Estimates for ideal, clean interfaces

Within ML-r²SCAN+rVV10, rhodium(001)/calcium fluoride (110) (remark: this method failed a lab check: a work of adhesion's change between two substrates) is found to have a reversible work per unit area to separate the interface into two free surfaces of 0.72 J m⁻². a calcium(111)/iron monostannide (20-21) stack was studied in ML-r²SCAN+rVV10, where its work per unit area to separate the interface into two free surfaces equals 1.87 J m⁻².